Formula	Space group	System	Theory	Result
orthorhombic Ba$_2$GeZrN$_4$	Pmma	(100) slab	ML-r2SCAN meta-GGA	O adsorption energy (r2SCAN) 0.07 eV
orthorhombic SrSc$_2$O$_4$ (strontium scandate)	P2$_1$2$_1$2$_1$	(010) slab	an ML model of the study of adsorption in HSE06+D4 (starting from r²SCAN's structures)	CO adsorption energy (HSE06+D4) -0.76 eV
cubic Ta$_3$Ga$_2$N	P4$_1$32	(110) slab	an ML model of the study of adsorption in HSE06+D4 (starting from r²SCAN+rVV10's structures)	ΔE$_{ads}$ of H (HSE06-D4) -1.38 eV
triclinic YMoAlC	P$\bar{1}$	(1$\bar{1}$1) slab	ML-r2SCAN meta-GGA	H adsorption energy (r2SCAN) -1.09 eV
rhombohedral Cr$_2$Ir$_3$As	R$\bar{3}$m	(10$\bar{1}$4) slab	an ML model of the study of adsorption in HSE06+D4 (starting from r²SCAN's structures)	ΔE$_{ads}$ of F (HSE06-D4) -0.80 eV
tetragonal Ni$_{15}$Cu$_4$Ge	P4/mmm	(115) slab	ML-RPBE	DFT-RPBE CO adsorption energy -1.59 eV
Gd2Mg2O5	R-3	(01-12) surface	ML-RPBE	DFT-RPBE CO adsorption energy -0.41 eV
orthorhombic Mg$_{12}$Ga$_7$Al$_2$	Cmmm	(001) slab	ML-RPBE	DFT-RPBE CO adsorption energy -0.37 eV
BaPdGe2	Cmcm	(011) surface	ML-RPBE	E$_{ads}$(H) from RPBE -0.04 eV
orthorhombic LaSn$_2$CuO$_4$Br$_2$	C222	(010) slab	ML-RPBE	E$_{ads}$(H) from RPBE 0.76 eV
Tm2ZnGe2O8	Cm	(010) surface	an ML model of the study of adsorption in HSE06 (starting from r²SCAN's structures)	energy of adsorption of OH from the Heyd–Scuseria–Ernzerhof (HSE06) functional 1.15 eV
monoclinic RbNiUS$_4$	P2$_1$/m	(10$\bar{1}$) slab	ML-RPBE	DFT-RPBE CO adsorption energy -0.23 eV
hexagonal Sc$_3$Au$_2$Al$_3$	P$\bar{6}$2m	(30$\bar{3}$1) slab	ML-RPBE	DFT-RPBE OOH adsorption energy 1.75 eV
orthorhombic ZrNiSn$_4$	Pmma	(001) slab	ML-RPBE	E$_{ads}$(S) from RPBE -0.69 eV
tetragonal AgMg$_2$GaS$_4$	I$\bar{4}$2m	(310) slab	ML-r2SCAN meta-GGA	OH adsorption energy (r2SCAN) 0.13 eV
cubic ordered K$_{0.5}$Na$_{0.5}$Au$_2$	F$\bar{4}$3m	(331) slab	ML-RPBE	DFT-RPBE CO adsorption energy -0.55 eV
URhPt6	P4/mmm	(111) surface	ML-RPBE	E$_{ads}$(S) from RPBE -1.70 eV
trigonal Nb$_2$NiS$_6$	P$\bar{3}$m1	(10$\bar{1}$2) slab	ML-RPBE	DFT-RPBE H$_2$O adsorption energy -0.29 eV
orthorhombic Mn$_2$SnSiO$_6$	Cmmm	(111) slab	ML-RPBE	E$_{ads}$(H) from RPBE -0.39 eV
orthorhombic Zr$_2$AlGe$_3$	Amm2	(010) slab	ML-RPBE	DFT-RPBE OOH adsorption energy 2.58 eV
BiMgS2Br	C2/m	(001) surface	ML-RPBE	E$_{ads}$(N) from RPBE 2.35 eV
tetragonal WTcCo$_4$	P4/mmm	(110) slab	ML-RPBE	E$_{ads}$(C) from RPBE 1.19 eV
RuCo3Bi8	P-3m1	(0001) surface	ML-RPBE	DFT-RPBE CH$_3$ adsorption energy 1.20 eV
Cu3BiSn2O8	P43212	(001) surface	ML-RPBE	E$_{ads}$(N) from RPBE 2.28 eV
CaBiO3	R3	(0001) surface	ML-RPBE	E$_{ads}$(H) from RPBE -1.02 eV
cubic Zr$_2$C$_3$	I$\bar{4}$3d	(110) slab	ML-RPBE	E$_{ads}$(N) from RPBE -1.64 eV
cubic NaSn$_4$S$_8$	F$\bar{4}$3m	(110) slab	ML-r2SCAN meta-GGA	H adsorption energy (r2SCAN) -0.43 eV
cubic Ga$_4$P$_3$N	P$\bar{4}$3m	(110) slab	ML-RPBE	E$_{ads}$(N) from RPBE 0.96 eV
BaMnIrP2	I-4m2	(001) surface	ML-r2SCAN meta-GGA	O adsorption energy (r2SCAN) -0.65 eV
Sc5Zn2Bi	I4/mcm	(101) surface	ML-RPBE	E$_{ads}$(N) from RPBE -2.88 eV
orthorhombic NdScTe$_3$	Pnma	(010) slab	ML-BEEF-vdW, on RPBE's structures	BEEF-vdW hydrogen adsorption energy E$_{ads}$ 0.51 eV
BiMgO3	Pnma	(100) surface	ML-r2SCAN meta-GGA	CH$_3$ adsorption energy (r2SCAN) -0.26 eV